ML estimates for known or invented materials (not calculations):

Within ML-DFT (r2SCAN), Ag2HfBF8 (P2/m) is found to have a predicted E_g (direct) of 0.92 eV.
C₆H₅NO₂S₃ (P2₁/c, no. 14) was studied in ML-hybrid DFT (HSE06), where its predicted E_g (direct) equals 3.13 eV.
Zr₆WO₆N₆ (R-3, no. 148) was studied in ML-DFT (r2SCAN), where its predicted E_g (direct) equals 2.50 eV.
LaCo₂NbO₆ (R-3, no. 148) was studied in ML-hybrid DFT (HSE06), where its predicted E_g (direct) equals 3.73 eV.
KNb₆Cd₃Ge₃SbTe₁₄ (P1, no. 1) was studied in ML-hybrid DFT (HSE06), where its predicted E_g (direct) equals 0.93 eV.
Within ML-r²SCAN+U, ZrTiTc₂Pb₄O₁₂ (P2₁/c, no. 14) is found to have a predicted E_g (direct) of 1.28 eV.
LaUO₂Cl₂ (P4mm, no. 99) was studied in ML-DFT (r2SCAN), where its predicted E_g (direct) equals 0.82 eV.
Within ML-r²SCAN+U, MoAlO₂ (R3c, no. 161) is found to have a predicted E_g (direct) of 1.52 eV.
Within ML-DFT (r2SCAN), cesium metatitanate (Cs₂TiO₃) (C2/m, no. 12) is found to have a predicted E_g (direct) of 4.40 eV.
C₂₀H₃₄N₂CdO₁₀ (P-1, no. 2) was studied in ML-r²SCAN+rVV10, where its predicted E_g (direct) equals 3.38 eV.
Nd₄Fe₂Se₉ (Pnma, no. 62) was studied in ML-hybrid DFT (HSE06) (remark: 4f levels left out), where its predicted E_g (direct) equals 1.28 eV.
Within ML-DFT (r2SCAN), Ag₆O(SeO₄)₂ (Cc, no. 9) is found to have a predicted E_g (direct) of 0.60 eV.
Cs₂TlCd₂N₂F₁₃ (I4/mmm, no. 139) was studied in ML-DFT (r2SCAN), where its predicted E_g (direct) equals 3.39 eV.
TiSiBiAs2SeS (P21) was studied in ML-hybrid DFT (HSE06), where its predicted E_g (direct) equals 1.28 eV.
Within ML-r²SCAN+rVV10, U(BI₄)₄ (Cmcm, no. 63) is found to have a predicted E_g (direct) of 0.97 eV.
SrMoF₆ (R-3m, no. 166) was studied in ML-r²SCAN+U, where its predicted E_g (direct) equals 1.77 eV.
Within ML-r²SCAN+rVV10, RbKSiSeS₂ (C2/m, no. 12) is found to have a predicted E_g (direct) of 3.00 eV.
FrCsH2Se2 (P21/m) was studied in ML-r²SCAN+rVV10, where its predicted E_g (direct) equals 3.05 eV.
Within ML-hybrid DFT (HSE06), Gd₂Y₂TcTeO₁₀ (Pnma, no. 62) is found to have a predicted E_g (direct) of 2.64 eV.
Sb2F7 (P21/m) was studied in ML-DFT (r2SCAN), where its predicted E_g (direct) equals 4.69 eV.
Within ML-HSE06+D3, Mo₃TeI₆Br (P3m1, no. 156) is found to have a predicted E_g (direct) of 1.98 eV.
CsZnRhF6 (Imma) was studied in ML-DFT (r2SCAN), where its predicted E_g (direct) equals 1.61 eV.
Cs₂B₁₂Br₁₂ (R-3, no. 148) was studied in ML-hybrid DFT (HSE06), where its predicted E_g (direct) equals 4.10 eV.
MnHg₉Pt₂S₁₂ (Pmm2, no. 25) was studied in ML-hybrid DFT (HSE06), where its predicted E_g (direct) equals 0.80 eV.